According to ML-r²SCAN+rVV10, the RbScF4 (021) surface (Pmmn, No. 59) has a surface energy per unit area of 0.46 J/m^2.
According to ML-r²SCAN, the (015) surface of TaNbB2 (Amm2) has a surface energy per unit area of 3.54 J/m^2.
According to ML-r²SCAN, the (011) surface of Nb5As3 (Pnma) has a surface energy per unit area of 1.56 J/m^2.
At the ML-r²SCAN+rVV10 level, the Ba3ScCu4Si2 (112) surface (I-42m, No. 121) shows a surface energy per unit area of 0.73 J/m^2.